Machine-learning estimates, not calculations

## monoclinic HfO₂ in P2₁/c, #14, arsenic–hydrogen complex (As_O–Hᵢ)
estimated HSE results
remark: shallow levels aren't counted
transition level above valence band (+8/+6): 0.63 eV